# Output of a DFT surrogate for real and hypothetical materials (not first-principles results)

ML-DFT-PBEsol run on (101̄1)-oriented Mg3 Tl2 surface (space group No. 148) finished: workfunction = 3.79 eV
ML-DFT-r2SCAN run on (211)-oriented Mg4 N4 Sc9 Ti3 surface (space group No. 221) finished: workfunction = 3.23 eV
ML-DFT-r2SCAN run on (111)-oriented Ge1 Ra3 surface (space group No. 62) finished: workfunction = 2.14 eV
ML-DFT-r2SCAN run on (010)-oriented Ge1 Si1 Sr6 Y6 surface (space group No. 12) finished: workfunction = 2.66 eV